RuSc$_8$Pu$_7$O$_{32}$ (Ibam) by ML-r2SCAN+U => maximum on-site magnetic moment 2.85 μ_B
MoTe$_3$SeBr (P$\bar{1}$) by ML-r2SCAN+rVV10 => electron effective mass along the c axis 0.42 mₑ
Na$_6$MgCr$_4$O$_{16}$ (P2$_1$3) by ML-r2SCAN shifted to the HSE06 gap => V-number 17.7
TaAlCu2Se2O2 (R3m) by ML-DFT (r2SCAN) => polaron binding energy for electrons 34 meV
ThAgNdTe$_4$ (P2/m), neutral vacant Te site by ML-r2SCAN+rVV10 (remark: 4f moments left out) => vacancy-induced change in total magnetic moment 0.001 μ_B
Hf$_3$La$_4$O$_{12}$ (I$\bar{4}$3d) by ML-DFT (r2SCAN) => mean LO phonon frequency ω$_{LO}$ 63.0 meV
V$_{12}$CoSi$_2$Ni (P$\bar{3}$1m) by ML-DFT (r2SCAN) => spin polarization P at the Fermi energy -6 %
Rb5NbS4F2 (Amm2) by ML-r2SCAN+rVV10 => electron effective mass along the c axis 2.67 mₑ
Zn$_3$La$_2$Si$_3$ (Pmmm) by ML-DFT (r2SCAN) (remark: probably metallic, and in good metals electrons carry most of the heat) => κ$_{ph}$,min 0.783 W/m·K
Mg4Ga4Ag3Pd (P-1) by ML-DFT (r2SCAN) => longitudinal sound velocity 4.14 km s⁻¹
Li$_3$CS$_3$ (Pnma) by ML-DFT (r2SCAN) => vibrational contribution to the free energy at 50 K 59.4 meV atom⁻¹
zinc pyrovanadate (C2/c) by ML-DFT (r2SCAN) => inverse volume compressibility 69 GPa
ZnPd$_6$Sc$_5$ (Immm) by ML-DFT (r2SCAN) => figure of merit ρ$_{0λ}$ 11.5 ×10⁻¹⁶ Ω m²
NaK$_3$Si$_3$Se$_8$ (P4/nbm) by ML-r2SCAN+rVV10 => predicted smallest direct gap including spin–orbit coupling (SOC) 2.49 eV
TiLi$_4$Te$_4$ (C2/c), at 300 K by ML-DFT (r2SCAN) => cutoff frequency for 90% of the phonon heat transport 62.1 cm⁻¹
SrLi$_2$F$_4$ (P2$_1$/c) by ML-DFT (r2SCAN) => longitudinal sound velocity 5.13 km s⁻¹